Estimates, from a fitted model

# ML-estimated volume per atom [Å³]; ML-estimated modulus of elasticity [GPa]; ML-estimated polycrystalline shear modulus [GPa]
AgS2NO4F2: 14.9 16.4 6.4
Se$_3$HC: 21 14.8 5.9
Cu3Sb4: 21 87 31.7
Sr$_3$K$_2$P$_4$O$_{14}$: 14.9 66 27.1
TiWO$_5$: 14.8 104 39.5
BeFeGeO$_4$(OH): 9.7 161 61
Zr0.4Hf0.6C0.96 (Fm-3m): 12.9 424 181
CrAl$_2$Br$_8$: 32 14.4 5.6
ErMgP: 21 130 54
CsBe$_4$SbO$_7$: 11.7 154 60
BaAg8SnH2Se8: 22 33.9 12.8
ClO: 21 10.8 4.23
BaSc$_2$Se$_4$: 26 78 31.0
LuCuMo$_2$O$_8$: 13.1 92 34.9
MgGa3: 18.6 63 22.8
AgC3MnN3O: 17.1 22.2 8.7
Cd$_2$Ge$_4$H$_{16}$SO$_{15}$: 10.6 38.0 14.3
TlTaSi$_3$O$_9$: 14.8 108 42.8
CsAlFeP$_2$HO$_9$: 13.3 89 35.0
NaEr$_{0.02}$Yb$_{0.162}$Ho$_{0.018}$Gd$_{0.8}$Cl$_4$: 26 29.7 11.3
Na4Tm2H7B5O14: 10.1 72 28.2
TlH4Br4N: 21 12.5 4.82
Ta2Ni3MoO10: 10.7 206 77
RbSmSnSe$_4$: 32 30.9 12.3